film of PtS(110) on Y6WO12(10-11)
functional: ML-r²SCAN+rVV10
shortest distance across: 2.02 Å

film of ScPt3(110) on Ge(110), coincidence cell 4
functional: ML-r²SCAN+rVV10
shortest distance across: 2.39 Å

film of CuRhO2(10-14) on YOF(0001)
functional: ML-r²SCAN+rVV10
shortest distance across: 2.08 Å

Fm-3m Cu(111) on Fd-3m NdPt2(100), fit 3
functional: ML-r²SCAN+rVV10
shortest distance across: 2.51 Å